Surrogate-model predictions

At the estimated HSE06 level, Mg on Ga's site next to N on O's site in InGaZnO4 in P2/m (an ordered alloy) shows a binding energy E<sub>b</sub> (E<sub>F</sub> = E<sub>v</sub> + E<sub>g</sub>/2, positive if bound) of 0.11 eV. At the ML-estimated HSE06 level, Ca on In's site next to interstitial C in bixbyite In2O3 in Ia-3 shows a binding energy E<sub>b</sub> (Ca<sub>In</sub> (q = -1) + C<sub>i</sub> (q = +4) ⇌ (Ca<sub>In</sub>–C<sub>i</sub>) (q = +3), positive if bound) of 2.59 eV. At the ML-predicted HSE06 level, the C–In complex (C<sub>i</sub>–In<sub>Ga</sub>) in wurtzite gallium mononitride in P6<sub>3</sub>mc shows a binding energy E<sub>b</sub> (n-type limit, E<sub>F</sub> = E<sub>c</sub>, positive if bound) of 0.07 eV. At the ML-predicted HSE06 level, the Sb–F complex (Sb<sub>Al</sub>–F<sub>O</sub>) in alpha-aluminum(III) oxide shows a binding energy E<sub>b</sub> (F<sub>O</sub> (q = +1) + Sb<sub>Al</sub> (q = 0) ⇌ (F<sub>O</sub>–Sb<sub>Al</sub>) (q = +1), positive if bound) of 0.73 eV. At the ML-estimated HSE06 level, the Sc–Ge complex (Sc<sub>C</sub>–Ge<sub>Si</sub>) in 4H-carborundum shows a binding energy E<sub>b</sub> (E<sub>F</sub> = E<sub>v</sub> + E<sub>g</sub>/2, positive if bound) of 0.21 eV. According to surrogate HSE06, the Fe–F complex (Fe<sub>i</sub>–F<sub>O</sub>) in zirconium(IV) silicate (ZrSiO<sub>4</sub>) in I4<sub>1</sub>/amd has a binding energy E<sub>b</sub> (F<sub>O</sub> (q = -1) + Fe<sub>i</sub> (q = 0) ⇌ (F<sub>O</sub>–Fe<sub>i</sub>) (q = -1), positive if bound) of 0.81 eV. At the ML-estimated HSE06 level, the Li–vacancy complex (Li<sub>i</sub>–Vac<sub>Ga</sub>) in zinc blende gallium(III) antimonide in F-43m shows a binding energy E<sub>b</sub> (n-type limit, E<sub>F</sub> = E<sub>c</sub>, positive if bound) of 1.12 eV. According to ML-HSE06, the vacancy–W complex (Vac<sub>Ti</sub>–W<sub>Ti</sub>) in tetragonal strontium titanium trioxide has a binding energy E<sub>b</sub> (W<sub>Ti</sub> (q = +2) + Vac<sub>Ti</sub> (q = -4) ⇌ (W<sub>Ti</sub>–Vac<sub>Ti</sub>) (q = -2), positive if bound) of 0.46 eV. According to ML-predicted HSE06, Cl on O's site next to Cu on Ga's site in beta-Ga2O3 in C2/m has a binding energy E<sub>b</sub> (Cl<sub>O</sub> (q = +1) + Cu<sub>Ga</sub> (q = +1) ⇌ (Cl<sub>O</sub>–Cu<sub>Ga</sub>) (q = +2), positive if bound) of 0.34 eV. According to ML-predicted HSE06, the Mo–As complex (Mo<sub>Hf</sub>–As<sub>Hf</sub>) in monoclinic hafnium(IV) oxide has a binding energy E<sub>b</sub> (As<sub>Hf</sub> (q = -2) + Mo<sub>Hf</sub> (q = -1) ⇌ (As<sub>Hf</sub>–Mo<sub>Hf</sub>) (q = -3), positive if bound) of 0.2 eV. According to estimated HSE06, the Zn–Sc complex (Zn<sub>Hf</sub>–Sc<sub>Hf</sub>) in ordered Hf<sub>0.5</sub>Zr<sub>0.5</sub>O<sub>2</sub> in Pc (compositionally ordered alloy) has a binding energy E<sub>b</sub> (Sc<sub>Hf</sub> (q = -1) + Zn<sub>Hf</sub> (q = 0) ⇌ (Sc<sub>Hf</sub>–Zn<sub>Hf</sub>) (q = -1), positive if bound) of 0.54 eV. At the estimated HSE06 level, the Na–vacancy complex (Na<sub>i</sub>–Vac<sub>C</sub>) in diamond (carbon) shows a binding energy E<sub>b</sub> (neutral defects, positive if bound) of 7.33 eV. At the surrogate HSE06 level, the Li–O complex (Li<sub>i</sub>–O<sub>Si</sub>) in zinc blende Si<sub>0.5</sub>Ge<sub>0.5</sub> in F-43m (compositionally ordered alloy) shows a binding energy E<sub>b</sub> (O<sub>Si</sub> (q = -2) + Li<sub>i</sub> (q = +1) ⇌ (O<sub>Si</sub>–Li<sub>i</sub>) (q = -1), positive if bound) of 1.54 eV. According to ML-HSE06, a vacancy of Si next to interstitial Mn in diamond cubic Si in Fd-3m has a binding energy E<sub>b</sub> (Vac<sub>Si</sub> (q = -1) + Mn<sub>i</sub> (q = +1) ⇌ (Vac<sub>Si</sub>–Mn<sub>i</sub>) (q = 0), positive if bound) of 2.86 eV. According to ML-estimated HSE06, As on O's site next to interstitial Li in rhombohedral LaAlO3 in R-3c has a binding energy E<sub>b</sub> (As<sub>O</sub> (q = +3) + Li<sub>i</sub> (q = +1) ⇌ (As<sub>O</sub>–Li<sub>i</sub>) (q = +4), positive if bound) of -0.05 eV. At the estimated HSE06 level, the Cu–B complex (Cu<sub>Si</sub>–B<sub>Si</sub>) in α-quartz silicon(IV) oxide in P3<sub>2</sub>21 shows a binding energy E<sub>b</sub> (B<sub>Si</sub> (q = 0) + Cu<sub>Si</sub> (q = 0) ⇌ (B<sub>Si</sub>–Cu<sub>Si</sub>) (q = 0), positive if bound) of 1.36 eV. At the ML-predicted HSE06 level, the Li–Se complex (Li<sub>i</sub>–Se<sub>N</sub>) in wurtzite aluminium nitride in P6<sub>3</sub>mc shows a binding energy E<sub>b</sub> (neutral defects, positive if bound) of 1.29 eV. At the ML-HSE06 level, Nb on Zr's site next to interstitial Cu in monoclinic ZrO2 in P21/c shows a binding energy E<sub>b</sub> (Nb<sub>Zr</sub> (q = -1) + Cu<sub>i</sub> (q = -1) ⇌ (Nb<sub>Zr</sub>–Cu<sub>i</sub>) (q = -2), positive if bound) of 0.15 eV. At the ML-predicted HSE06 level, the Ta–Sc complex (Ta<sub>Mo</sub>–Sc<sub>Mo</sub>) in molybdenite (moly disulfide) in P6<sub>3</sub>/mmc shows a binding energy E<sub>b</sub> (p-type limit, E<sub>F</sub> = E<sub>v</sub>, positive if bound) of -0.11 eV. According to estimated HSE06, the F–Si complex (F<sub>i</sub>–Si<sub>B</sub>) in hexagonal boron nitride has a binding energy E<sub>b</sub> (neutral defects, positive if bound) of 4.57 eV. At the ML-HSE06 level, As on O's site next to Si on Zn's site in wurtzite ZnO in P63mc shows a binding energy E<sub>b</sub> (As<sub>O</sub> (q = -1) + Si<sub>Zn</sub> (q = +2) ⇌ (As<sub>O</sub>–Si<sub>Zn</sub>) (q = +1), positive if bound) of 1.49 eV. At the ML-estimated HSE06 level, B on Ge's site next to Si on Ge's site in rutile GeO2 in P42/mnm shows a binding energy E<sub>b</sub> (neutral defects, positive if bound) of 0.21 eV. At the ML-predicted HSE06 level, Al on Ti's site next to Cl on O's site in anatase TiO2 in I41/amd shows a binding energy E<sub>b</sub> (Al<sub>Ti</sub> (q = -1) + Cl<sub>O</sub> (q = +7) ⇌ (Al<sub>Ti</sub>–Cl<sub>O</sub>) (q = +6), positive if bound) of 1.59 eV. According to estimated HSE06, the Cu–Y complex (Cu<sub>i</sub>–Y<sub>Sn</sub>) in tetragonal rutile tin(IV) oxide has a binding energy E<sub>b</sub> (Y<sub>Sn</sub> (q = -1) + Cu<sub>i</sub> (q = +2) ⇌ (Y<sub>Sn</sub>–Cu<sub>i</sub>) (q = +1), positive if bound) of 1.28 eV. At the ML-HSE06 level, the K–Na complex (K<sub>i</sub>–Na<sub>Ga</sub>) in cubic gallium monoarsenide shows a binding energy E<sub>b</sub> (Na<sub>Ga</sub> (q = -1) + K<sub>i</sub> (q = +1) ⇌ (Na<sub>Ga</sub>–K<sub>i</sub>) (q = 0), positive if bound) of 0.61 eV. According to estimated HSE06, the vacancy–P complex (Vac<sub>Sn</sub>–P<sub>Sn</sub>) in romarchite (tin(II) oxide) has a binding energy E<sub>b</sub> (neutral defects, positive if bound) of 1.44 eV. According to estimated HSE06, Fe on Si's site next to a vacancy of N in beta-Si3N4 in P63/m has a binding energy E<sub>b</sub> (neutral defects, positive if bound) of 3.83 eV. According to ML-HSE06, the Na–Al complex (Na<sub>In</sub>–Al<sub>In</sub>) in zinc blende indium monophosphide in F-43m has a binding energy E<sub>b</sub> (neutral defects, positive if bound) of 0.17 eV. At the ML-estimated HSE06 level, the vacancy–Bi complex (Vac<sub>Ge</sub>–Bi<sub>Ge</sub>) in diamond-cubic germanium in Fd-3m shows a binding energy E<sub>b</sub> (neutral defects, positive if bound) of 1.91 eV. At the surrogate HSE06 level, the Si–O complex (Si<sub>W</sub>–O<sub>Se</sub>) in 2H-tungsten(IV) selenide shows a binding energy E<sub>b</sub> (p-type limit, E<sub>F</sub> = E<sub>v</sub>, positive if bound) of 0.15 eV. According to estimated HSE06, the Hf–Ga complex (Hf<sub>La</sub>–Ga<sub>La</sub>) in hexagonal lanthanum sesquioxide in P-3m1 has a binding energy E<sub>b</sub> (Ga<sub>La</sub> (q = 0) + Hf<sub>La</sub> (q = +1) ⇌ (Ga<sub>La</sub>–Hf<sub>La</sub>) (q = +1), positive if bound) of 0.35 eV. At the surrogate HSE06 level, the In–Ge complex (In<sub>Si</sub>–Ge<sub>Si</sub>) in sinoite (disilicon dinitride oxide) shows a binding energy E<sub>b</sub> (Ge<sub>Si</sub> (q = 0) + In<sub>Si</sub> (q = -1) ⇌ (Ge<sub>Si</sub>–In<sub>Si</sub>) (q = -1), positive if bound) of -0.01 eV.